# A fitted model's guesses for possibly hypothetical materials (not simulated directly)

According to ML-r2SCAN, the (001) surface of GaSi2C2N in C2/c has an ionization potential (IP) of 5.2 eV. According to ML-r2SCAN, the (11-20) surface of Ag3O3SeV in R3c has an ionization potential (IP) of 5.4 eV. At the ML-r2SCAN level, the (10-10) surface of Th3LiSiS7 in P63 shows an ionization potential (IP) of 4.7 eV. At the ML-r²SCAN+rVV10 level, the (011) surface of BiO5RbSr2 in Immm shows an ionization potential (IP) of 3.9 eV. According to ML-r2SCAN, the (10-1) surface of BaI4Zn in P2_1/c has an ionization potential (IP) of 6.6 eV. At the ML-r2SCAN level, the (001) surface of Bi4Mg3Rb4Te12Zn in C2/c shows an ionization potential (IP) of 4.7 eV. According to ML-r²SCAN+rVV10, the (010) surface of Ba2PaBi3 in Fddd has an ionization potential (IP) of 3.6 eV. At the ML-r2SCAN level, the (100) surface of sodium monosilicide in C2/c shows an ionization potential (IP) of 3.1 eV. At the ML-r2SCAN level, the (010) surface of K2P2Ti in Cmcm shows an ionization potential (IP) of 2.1 eV. According to ML-r²SCAN+D4, the (10-3) surface of CuS2Sc in P2/m has an ionization potential (IP) of 5.2 eV. According to ML-r2SCAN, the (001) surface of Ni2MgO4 in Pmma has an ionization potential (IP) of 5.6 eV. At the ML-r2SCAN level, the (011) surface of In4S12Zr3 in P-1 shows an ionization potential (IP) of 6.5 eV. At the ML-r2SCAN level, the (110) surface of calcium pyrotantalate in C2/m shows an ionization potential (IP) of 6.9 eV. At the ML-r2SCAN level, the (001) surface of HfO8Sn3 in P2/c shows an ionization potential (IP) of 7.4 eV. According to ML-r2SCAN, the (131) surface of CuF6Hg2 in Cmce has an ionization potential (IP) of 7.5 eV. According to ML-r2SCAN, the (100) surface of Lu4Fe2O9 in C2/m has an ionization potential (IP) of 4.8 eV. According to ML-r2SCAN, the (20-1) surface of Nb2O8Pu in C2/m has an ionization potential (IP) of 8.1 eV. At the ML-r2SCAN level, the (110) surface of CaCsH3SSr in I4mm shows an ionization potential (IP) of 4.5 eV. According to ML-r²SCAN+rVV10, the (10-14) surface of rhombohedral erbium oxide fluoride (remark: 4f levels left out) has an ionization potential (IP) of 6.7 eV. At the ML-r2SCAN level, the (0001) surface of MnO3Se in R-3 shows an ionization potential (IP) of 4.8 eV. According to ML-r²SCAN+rVV10, the (010) surface of indium monochloride in Cmcm has an ionization potential (IP) of 4.6 eV. At the ML-r²SCAN+rVV10 level, the (01-11) surface of Sb3AsSe4S2 in P-3 shows an ionization potential (IP) of 5.4 eV. At the ML-r2SCAN level, the (102) surface of AgBP4Si2 in I-42m shows an ionization potential (IP) of 5.3 eV. At the ML-r2SCAN level, the (510) surface of Mg2TiTa2O9 in C2/c shows an ionization potential (IP) of 7.3 eV. At the ML-r2SCAN level, the (112) surface of Cs4Fe5O16W2 in P4/nbm shows an ionization potential (IP) of 4.3 eV. According to ML-r2SCAN, the (110) surface of HfO2 in I4/mmm has an ionization potential (IP) of 6.8 eV. According to ML-r²SCAN+U, the (110) surface of HfMnO6Sr2 in C2/m has an ionization potential (IP) of 4.6 eV. According to ML-r²SCAN+U, the (112) surface of TbU4CoPbO15 in I41/a (remark: 4f levels left out) has an ionization potential (IP) of 6.1 eV. At the ML-r²SCAN+rVV10 level, the (141) surface of Ba2Cs2HgTe4 in Ibam shows an ionization potential (IP) of 4.0 eV. At the ML-r2SCAN level, the (100) surface of Li4O3 in Pnma shows an ionization potential (IP) of 3.6 eV. At the ML-r²SCAN+rVV10 level, the (100) surface of Rb3CoSe3 in Cmce shows an ionization potential (IP) of 3.5 eV. According to ML-r²SCAN+D4, the (101) surface of AgGaTeSe in I212121 has an ionization potential (IP) of 5.5 eV.